Surrogate-model predictions

| Compound | Functional | Remark | Result |
|---|---|---|---|
| Ta(110) (Im-3m)/PtCoO2(01-12) (R-3m) | ML-estimated r²SCAN+rVV10 | - | work of separation per unit area 4.35 J m⁻² |
| Imma Ca3GeO(121) on I4/mmm CaO2(001) | ML-estimated r²SCAN+rVV10 | - | work of separation per unit area 3.03 J m⁻² |
| Sn(100) on WSi2(101) | ML-estimated r²SCAN+rVV10 | this method has passed no lab check, and failed one on pairs that react | interface separation energy 1.66 J m⁻² |
| Ni3Si(111) (Pm-3m)/Ba2MgWO6(100) (Fm-3m) | ML-estimated r²SCAN+rVV10 | this method failed a lab check: work of separation | work of separation per unit area 1.31 J m⁻² |
| P63/mmc Ti3SiC2(10-12) on P4/nmm CuMnAs(100) | ML-estimated r²SCAN+rVV10 | - | work of separation per unit area 2.45 J m⁻² |
| Nb2Se(001) (C2/m)/Ir2P(111) (Fm-3m) | ML-estimated r²SCAN+rVV10 | - | work of separation per unit area 2.1 J m⁻² |
| Mo2C(101) (Pbcn)/MoB2(10-11) (R-3m) | ML-estimated r²SCAN+rVV10 | - | work of separation per unit area 5.25 J m⁻² |
| Pm-3m VTc(110) on F-43m InP(111)B | ML-estimated r²SCAN+rVV10 | this method failed a lab check: work of separation | work of separation per unit area 3.23 J m⁻² |
| Ti3Al(0001) (P63/mmc)/BaSnO3(100) (Pm-3m) | ML-estimated r²SCAN+rVV10 | this method failed a lab check: work of separation | work of separation per unit area 3.84 J m⁻² |
| I4/mcm Cr5B3(112) on P63/mmc BaAgP(0001) | ML-estimated r²SCAN+rVV10 | this method failed a lab check: work of separation | work of separation per unit area 1.51 J m⁻² |
| BAs(100) (F-43m)/NaBr(100) (Fm-3m) | ML-estimated r²SCAN+rVV10 | - | work of separation per unit area 0.2 J m⁻² |
| Ta(110) (Im-3m)/K3OI(110) (Pm-3m) | ML-estimated r²SCAN+rVV10 | this method failed a lab check: work of separation | work of separation per unit area 0.33 J m⁻² |
| Al(100) (Fm-3m)/TiO2(101) (P42/mnm) | ML-estimated r²SCAN+rVV10 | this method failed a lab check: work of separation | work of separation per unit area 1.46 J m⁻² |
| FeSi2(110) (Cmce)/GaSe(0001) (P-6m2) | ML-estimated r²SCAN+rVV10 | - | work of separation per unit area 0.36 J m⁻² |
| P-3m1 SiTe2(0001) on P-4m2 Si3Ge(210) [diamond structure (310)] | ML-estimated r²SCAN+rVV10 | this method failed a lab check: work of separation | work of separation per unit area 1.2 J m⁻² |
| Er(0001) (P63/mmc)/SrPd5(11-21) (P6/mmm) | ML-estimated r²SCAN+rVV10 | - | work of separation per unit area 3.9 J m⁻² |
| Fm-3m Pt(111) on Pm-3n Nb3Pt(111) | ML-estimated r²SCAN+rVV10 | - | work of separation per unit area 5.4 J m⁻² |
| Nb5N6(10-10) (P63/mcm)/MgS(100) (Fm-3m) | ML-estimated r²SCAN+rVV10 | this method failed a lab check: work of separation | work of separation per unit area 1.65 J m⁻² |
| Ca(001) on MgGa2O4(001) | ML-estimated r²SCAN+rVV10 | this method failed a lab check: a work of adhesion's change between two substrates | interface separation energy 1.3 J m⁻² |
| Fe3Al2Si4(001) (Cmcm)/TaN(10-10) (P-6m2) | ML-estimated r²SCAN+rVV10 | - | work of separation per unit area 2.56 J m⁻² |
| NbB2(0001) (P6/mmm)/Pt2Si3(0001) (P63/mmc) | ML-estimated r²SCAN+rVV10 | - | work of separation per unit area 4.39 J m⁻² |
| Li(110) (Im-3m)/CuAu3(111) (Pm-3m) | ML-estimated r²SCAN+rVV10 | - | work of separation per unit area 2.41 J m⁻² |
| Fm-3m Pb(100) on Fm-3m GdSb(100) | ML-estimated r²SCAN+rVV10 | - | work of separation per unit area 0.94 J m⁻² |
| Gd3BiO3(100) (C2/m)/Ba2Bi2O5(100) (P21/c) | ML-estimated r²SCAN+rVV10 | - | work of separation per unit area 1.12 J m⁻² |
| Tl(0001) on NiGe(210) | ML-estimated r²SCAN+rVV10 | this method has passed no lab check, and failed one on pairs that react | interface separation energy 1.35 J m⁻² |
| WTe2(001) (Pmn21)/CoGa(111) (Pm-3m) | ML-estimated r²SCAN+rVV10 | - | work of separation per unit area 1.47 J m⁻² |
| I41/amd MoB(001) on Pm-3n W(100) | ML-estimated r²SCAN+rVV10 | - | work of separation per unit area 6.16 J m⁻² |
| Ta2AlC(0001) (P63/mmc)/MoC(11-20) (P-6m2) | ML-estimated r²SCAN+rVV10 | - | work of separation per unit area 5.01 J m⁻² |
| ThIr5(10-10) (P6/mmm)/NbAs2(20-1) (C2/m) | ML-estimated r²SCAN+rVV10 | - | work of separation per unit area 3.28 J m⁻² |
| Cd(0001) on Nb2C(0001) (anti-CdI2 structure) | ML-estimated r²SCAN+rVV10 | this method has passed no lab check, and failed one on pairs that react | interface separation energy 2.91 J m⁻² |
| Pm-3m ZrRh3(111) on Pnnm FeP2(010) | ML-estimated r²SCAN+rVV10 | this method failed a lab check: work of separation | work of separation per unit area 4.54 J m⁻² |
| Fm-3m Ni(110) on Pm-3n Nb3Sn(110) | ML-estimated r²SCAN+rVV10 | - | work of separation per unit area 4.76 J m⁻² |